two-layer AgNH₃I slab; ML-r2SCAN+rVV10 (remark: this method failed a lab check); interlayer separation energy 0.303 J m⁻²
two-layer Cr₃Se₄ slab; ML-r2SCAN+rVV10 (remark: this method failed a lab check); interlayer separation energy 0.368 J m⁻²
two-layer LuB₂N₂H₁₀ slab; ML-r2SCAN+rVV10 (remark: this method failed a lab check); interlayer separation energy 0.303 J m⁻²
two-layer SnPHO₃ slab; ML-r2SCAN+rVV10 (remark: this method failed a lab check); interlayer separation energy 0.320 J m⁻²
two-layer MgCl₂ slab; ML-r2SCAN+rVV10 (remark: this method failed a lab check); interlayer separation energy 0.168 J m⁻²
two-layer (GeO)₂SO₄ slab; ML-r2SCAN+rVV10 (remark: this method failed a lab check); interlayer separation energy 0.343 J m⁻²
two-layer ZrTe slab; ML-r2SCAN+rVV10 (remark: this method failed a lab check); interlayer separation energy 0.493 J m⁻²
bilayer Pt2LaTe2; ML-r2SCAN+rVV10 (remark: this method failed a lab check); interlayer separation energy 0.472 J m⁻²
two-layer MgIn₂Se₄ slab; ML-r2SCAN+rVV10 (remark: this method failed a lab check); interlayer separation energy 0.256 J m⁻²
two-layer LaS₃ slab; ML-r2SCAN+rVV10 (remark: this method failed a lab check); interlayer separation energy 0.303 J m⁻²
bilayer FeIn2S4; ML-r2SCAN+rVV10 (remark: this method failed a lab check); interlayer separation energy 0.318 J m⁻²
two-layer BiTe₂ slab; ML-r2SCAN+rVV10 (remark: this method failed a lab check); interlayer separation energy 0.355 J m⁻²
bilayer NbCo2Te3; ML-r2SCAN+rVV10 (remark: this method failed a lab check); interlayer separation energy 0.346 J m⁻²
two-layer SnSe slab; ML-r2SCAN+rVV10 (remark: this method failed a lab check); interlayer separation energy 0.494 J m⁻²
two-layer NaTaCl₆ slab; ML-r2SCAN+rVV10 (remark: this method failed a lab check); interlayer separation energy 0.217 J m⁻²
two-layer TaPd₂Te₂ slab; ML-r2SCAN+rVV10 (remark: this method failed a lab check); interlayer separation energy 0.374 J m⁻²